These calculated values have been blurred a little, so none is exact

HfZrO4 (space group Pc), Mg on Hf's site next to Y on Hf's site, an ordered alloy; approximate HSE06 (remark: Mg_Hf–Y_Hf(-3) can rearrange into a lower defect; Mg_Hf–Y_Hf can rearrange into a lower defect); binding energy (positive if they attract) (Fermi level at the conduction band's bottom) -0.25 eV
rutile SnO2, (Sb(Sn) + Nb(Sn)) complex; approximate HSE06; transition level above valence band (+2/+1) 2.9 eV
cubic Sc2O3 (space group Ia-3), Si on Sc's site next to a vacancy of O; approximate HSE06; binding energy (positive if they attract) (Si_Sc(+1) + v_O(+2) → Si_Sc–v_O(+3)) 0.89 eV
β-Ga2O3, (Li(Ga) + Ca(Ga)) complex; approximate HSE06; binding energy (positive if they attract) (Ca_Ga(-1) + Li_Ga(-1) → Ca_Ga–Li_Ga(-2)) 0.43 eV